Estimates, from a fitted model

Columns: ML-estimated band-gap energy [eV]; ML-estimated total thermal conductivity [W/(cm K)]; ML-estimated shear modulus [GPa]
CsFeO₂ (space group Pbca), 3.06 0.0293 23
Si₀.₄Te₀.₂Mn₀.₆Se₀.₈, 1.66 0.0165 19
Mn₀.₆₈Sb₀.₃₂O₂, 1.58 0.146 100
YbYS₃, 2.02 0.0180 34
SrNi₂N₂, 0.66 0.137 54
Ba₂GaHo₀.₀₈Te₅Y₀.₉₂, 1.08 0.0067 17
HgFe₀.₈Ba₁.₂ZnO₄.₀₇, 1.94 0.0144 30
AgAl0.9Ga0.1O2, 3.16 0.059 64
SrZnTeO, 2.62 0.0208 25
Sr₃Mn₂V₂S₂O₅, 1.38 0.0247 55
RbTlS2, 2.23 0.0088 12
Zn₀.₄₅Mg₀.₅₅Bi₂O₄, 2.71 0.0121 36
germanium antimonide, 0.63 0.175 24
CaSr₀.₀₃Mg₀.₉₇ZnN₂, 2.52 0.0478 70
Al0.25Fe0.75N, 0.69 0.282 66
MgBa₂S₂(OF)₆, 8.42 0.0140 23
InSb₀.₉₅Bi₀.₀₅, 0.16 0.061 21
Br₀.₁Cl₀.₉, 2.96 0.0101 4.2
Sr2Zn3As4Ni, 0.73 0.0174 31
Be₀.₄₁Zn₀.₅₉O, 4.65 0.157 71
Zn₃.₂GaSn₂.₈O₈, 2.90 0.0245 33
BaAl0.12In1.88Te4 (space group I-4), 1.48 0.0063 14
CsLi₀.₉W₁.₁O₆, 3.69 0.0121 15
GeNb₂Se₆, 0.71 0.0210 24